Task: estimate the ML-HSE06 hybrid DFT result for the Ba3Zr2O7(101) surface (space group I4/mmm, tetragonal) (from the bulk band edges).
Answer: valence band maximum below the vacuum level 5.02 eV

Q: What does ML-HSE06 hybrid DFT give for a (001) slab of boralsilite (Al16Si2B6O37) (from the bulk band edges)?
A: The valence band maximum below the vacuum level is 9.16 eV.

Task: estimate the ML-r2SCAN+rVV10 result for the (201) surface of Sb2Te3 (space group Pnma) (from the bulk band edges).
Answer: valence band maximum below the vacuum level 4.90 eV

Task: estimate the ML-HSE06 hybrid DFT result for the GeCuO3(010) surface (space group P21/m, monoclinic) (from the bulk band edges).
Answer: valence band maximum below the vacuum level 8.21 eV

Task: estimate the ML-HSE06 hybrid DFT result for the K2Cu2Ti4O11(010) surface (space group P-1, triclinic) (from the bulk band edges).
Answer: valence band maximum below the vacuum level 5.49 eV

Task: estimate the ML-HSE06 hybrid DFT result for the LuGaO3(010) surface (space group Pnma, orthorhombic) (from the bulk band edges).
Answer: valence band maximum below the vacuum level 7.56 eV

Task: estimate the ML-HSE06 hybrid DFT result for the Cd2ZnTe2Se(021) surface (space group Cmc21, orthorhombic) (from the bulk band edges).
Answer: valence band maximum below the vacuum level 5.89 eV

Q: What does ML-HSE06 hybrid DFT give for the (10-10) surface of K2ScInI6 (space group R3) (from the bulk band edges)?
A: The valence band maximum below the vacuum level is 5.33 eV.